A fitted model's guesses

ML-DFT (r2SCAN) run on ErFeAl2 (space group No. 2) (remark: 4f moments left out) finished: spin polarization ratio at the Fermi energy (absolute value) = 1.5 %